| compound | symmetry | case | theory | remark | result |
|---|---|---|---|---|---|
| GaAl2N3 | Cmc21 | (001) surface, from the bulk band edges | ML-HSE06 | - | ionisation energy 6.8 eV |
| In0.875Al0.125As/In0.375Al0.625P heterojunction, coherently strained to (001)-oriented InP | - | - | ML-HSE06+SOC | this method failed a lab check | valence band lineup (In0.875Al0.125As measured from In0.375Al0.625P) 0.6 eV |
| cubic BiRhHf | F-43m | vacancy on the rhodium sublattice (V_Rh) | ML-r²SCAN+rVV10 with HSE06 band edges | further charges may be stable | ε(0/1−) − E_v 0.8 eV |
| tetragonal Ti2ZrGe(1 1 1) surface | P42/n | - | ML-r²SCAN+rVV10 | - | vacuum work function 3.8 eV |
| orthorhombic BaGeS2 | Pnma | - | ML-G0W0 with spin-orbit coupling | - | estimated band gap 2.6 eV |
| a-Al0.53Sc0.47O1.5 | - | - | ML-r²SCAN+rVV10 | a learned potential made the glass | per-atom formation energy -3.5 eV per atom |
| CrB4(101)/Mo2C(010) interface, fit 2 | - | - | ML-r²SCAN+rVV10 | this method failed a lab check | interfacial work of separation 4.5 J/m2 |
| SrSn0.5Ti0.5O3/LaGa0.5Sc0.5O3 heterojunction, coherently strained to (001)-oriented AgNbO3 | - | - | an ML model of a dielectric-dependent hybrid+SOC | this method failed a lab check | valence band lineup (SrSn0.5Ti0.5O3 measured from LaGa0.5Sc0.5O3) -0.3 eV |
| orthorhombic V2Sr4O9 | Amm2 | - | ML-HSE06 | - | estimated band gap 4.2 eV |
| orthorhombic gallium(III) fluoride | Cmcm | silicon-for-gallium substitution (Si_Ga), under the most favorable growth conditions for the defect | ML-r²SCAN with HSE06 band edges | further charges may be stable | defect formation energy with E_F halfway between the VBM and CBM -1.0 eV |
| rhombohedral BiHgCs4Sb | R3m | temperature: 300 | ML-r²SCAN+rVV10 | - | κ_L (avg., isotopically pure, 300 K, r2SCAN-BTE) 0.32 W/m-K |
| monoclinic Bi2BaB4O10 | P21/c | barium antisite on the bismuth site (Ba_Bi), under the most favorable growth conditions for the defect | ML-r²SCAN with HSE06 band edges | further charges may be stable | defect formation energy with E_F halfway between the VBM and CBM 0.5 eV |